Estimates, from a fitted model

# ML-estimated bandgap [eV]
S13O34 | 5.62
Fe1.86Cu0.14O3 [R-3c] | 2.14
Pb3As2S8 | 1.86
CrAlBaTe4 | 0.86
ZnCs2Ge3O8 | 5.00
CdNa3I5 | 3.86
Cd0.98Zn0.02Te | 1.51
Pd0.99Ag0.01F4 | 1.74
LiSe1.5S0.5 [P6_3/mmc] | 1.82
K(PrS2)2 | 2.32
AgIn0.5Fe0.5O2 | 2.10
NiVH2O6 | 1.82
As4K3La3S16 | 2.55
Zn3CeAs3 | 0.33
ZnS0.64Te0.36 | 2.71
InCaS3 | 2.34
La4.98Cu6.33Pt0.02S7O4 [Imma] | 1.99
Mg3Na3Sb2P | 1.12
CuHo3SiSe7 | 2.02
BiEuSe2O9 | 3.13
Zn2CaO3 | 3.91
NiTe0.2W0.8O3 | 2.07
La0.5Y0.5RhO3 | 1.46
Pr3SiSe1.78S0.22N3 | 2.26